# Output of a DFT surrogate for materials that may not exist (not calculations)

crystal  theory  remark  electron injection barrier [eV]
Zr2Ga contact on Si(111), with segregated Ti  ML-r2SCAN with HSE06 band edges  this method failed a lab check  0.31
LaCu2 contact on InGaP2(110)  ML-r2SCAN with HSE06 band edges  this method failed a lab check  0.73